Note: every value here is a machine-learned estimate of the named method's result; none was calculated or measured. Some random noise has been added.

What does estimated r2SCAN+rVV10 give for the work of separation after relaxation of the Mg(0001)/Ti2N(111) (anti-rutile structure) interface with Cr impurities at 3.9e14 cm⁻² (remark: this method has passed no lab check, and failed one on pairs that react)? 1.89 J/m2.
If you need the relaxed work of separation for the Pt(111)/rutile-type IrO2(110) boundary decorated with 13.8 atoms of Al per square nanometre (remark: not checked against measurements), estimated r2SCAN gives about 3.1 J/m2.
Applied to the interface between Zn(0001) and MoSi2(110) (molybdenum disilicide structure) containing 11.3 atoms/nm² of N (remark: this method has passed no lab check, and failed one on pairs that react), estimated r2SCAN+rVV10 gives the relaxed interfacial work of separation as 1.25 J/m².
Estimated r2SCAN+rVV10 predicts the work of separation (relaxed, with the impurity staying on whichever surface gives the lower energy) for Ir(001) bonded to IrO2(101) (rutile structure) with 0.55 ML of O in between (remark: this method has passed no lab check, and failed one on pairs that react) to be about 1.83 J/m2.
As for the Ag(111)/Ru-ended RuSi(111) (caesium chloride structure) interface with 13.7 atoms of Mg per square nanometre (remark: this method has passed no lab check, and failed one on pairs that react), the relaxed work of separation (cost per unit area of detaching the film, with the impurity on the more favourable face) with estimated r2SCAN+rVV10 comes out at about 2.25 J/m².
Turning to the Mg(0001)/V-ended A15-type V3Si(001) stack with 1 ML of B between the layers (remark: not checked against measurements), the estimated r2SCAN separation energy per unit area (after relaxation, impurity kept on the side that minimizes the energy) amounts to 2.0 J/m2.
Q: What is the estimated r2SCAN+rVV10 impurity-modified work of separation for AgMg(110)/TiSi-ended Ti5Si3(10-11) (Mn5Si3 structure) with 3.3 F atoms per square nanometre between film and substrate (remark: this method has passed no lab check, and failed one on pairs that react)? A: 1.8 J/m².
Estimated r2SCAN relaxed separation energy per unit area for the Al(111)/VB(101) (CrB structure) interface with N impurities at 2.2e14 cm⁻² (remark: not checked against measurements): 2.5 J/m2.
Modelling the AgMg(110)-on-CoSi2(111) (fluorite structure) interface carrying 1.1e15 Cr atoms per square centimetre (remark: this method has passed no lab check, and failed one on pairs that react) with estimated r2SCAN+rVV10, one finds that the relaxed adhesion energy (work per area to split the interface, minimized over which surface keeps the impurity) is 2.92 J/m².
Result for the Rh(111)/ZrSiO4(100) (zircon structure) boundary decorated with 1.0e15 C atoms per square centimetre (remark: not checked against measurements), estimated r2SCAN level, separation energy per unit area (after relaxation, impurity kept on the side that minimizes the energy): about 0.21 J/m2.
Within the estimated r2SCAN approximation, the relaxed separation work for an interface holding F at 3.7 atoms per nm² between Ti(0001) and VSi-ended A15-type V3Si(001) (remark: not checked against measurements) takes the value 2.7 J/m².
The estimated r2SCAN interfacial work of separation (both surfaces relaxed, impurity retained by the one that binds it more strongly) for an interface holding 8.5 atoms/nm² of F between Au(111) and rutile-type OsO2(110) (remark: not checked against measurements) is 1.0 J/m².
For a layer of Pt(001) on a substrate of IrO2(100) (rutile structure) with 11.8 O atoms per square nanometre sandwiched between them (remark: not checked against measurements), the estimated r2SCAN relaxed work of separation (cost per unit area of detaching the film, with the impurity on the more favourable face) is about 1.5 J/m².
Applied to Ag(001) on Al-ended 211 MAX-type Ti2AlN(0001) with 6.5 Cl atoms per square nanometre where the two meet (remark: not checked against measurements), estimated r2SCAN gives the relaxed work of adhesion as 0.28 J/m².
The entry for a layer of Pb(001) on a substrate of anti-rutile-type Ti2N(111) with B impurities at 1.1e15 cm⁻² sandwiched between them (remark: not checked against measurements) records the estimated r2SCAN relaxed work of separation as 0.4 J/m2.
If estimated r2SCAN+rVV10 is used for the Fe(110)-on-Sn-ended Zr2SnC(0001) (211 MAX structure) interface carrying a sheet density of 8.0e14 H atoms per cm² (remark: this method has passed no lab check, and failed one on pairs that react), the resulting work of separation (relaxed separated slabs minus the joined interface, per unit area, with the impurity on its preferred side) is about 2.4 J/m².
With estimated r2SCAN, the relaxed adhesion energy (work per area to split the interface, minimized over which surface keeps the impurity) for the Mg(0001)/MoB2(10-14) (rhombohedral MoB2 structure) junction incorporating a sheet density of 2.6e14 Mn atoms per cm² (remark: not checked against measurements) is 2.52 J/m².
